# Surrogate-model predictions for possibly hypothetical materials (not first-principles results)

* CdInCrS4 (#74): ML-r2SCAN+rVV10 speed of sound (longitudinal) 5.13 km/s
* ScIr5SnB3 (#67): ML-r2SCAN meta-GGA speed of sound (longitudinal) 5.17 km/s
* ZrCoMoZn (F-43m): ML-r2SCAN meta-GGA speed of sound (longitudinal) 5.42 km/s
* Y9Ga6Pd2Ru (#123): ML-r2SCAN meta-GGA speed of sound (longitudinal) 4.40 km/s
* RuGa4 (#229): ML-r2SCAN meta-GGA speed of sound (longitudinal) 4.88 km/s
* Ce2O2Te (I4/mmm): ML-r2SCAN meta-GGA speed of sound (longitudinal) 4.17 km/s
* Mg9Sb2Te7S2 (C2221): ML-r2SCAN+rVV10 speed of sound (longitudinal) 3.99 km/s
* Gd2Sn2O7 (gadolinium stannate) (#1): ML-r2SCAN meta-GGA speed of sound (longitudinal) 5.92 km/s
* CaMg4Pd5 (#123): ML-r2SCAN meta-GGA speed of sound (longitudinal) 4.28 km/s
* Fe2Ge3Pd10Pt2 (#25): ML-r2SCAN meta-GGA speed of sound (longitudinal) 4.54 km/s
* Ca4SiAs (#123): ML-r2SCAN meta-GGA speed of sound (longitudinal) 5.61 km/s
* Ti3SiC2 (P63/mmc): ML-r2SCAN meta-GGA speed of sound (longitudinal) 9.33 km/s
* SnGe5Se3S6 (P21): ML-r2SCAN meta-GGA speed of sound (longitudinal) 2.97 km/s
* Ti2AlCrPt2 (#129): ML-r2SCAN meta-GGA speed of sound (longitudinal) 5.14 km/s
* LiFe3Ni12 (#2): ML-r2SCAN meta-GGA speed of sound (longitudinal) 6.08 km/s
* Mg5Sn6Si (#71): ML-r2SCAN meta-GGA speed of sound (longitudinal) 3.66 km/s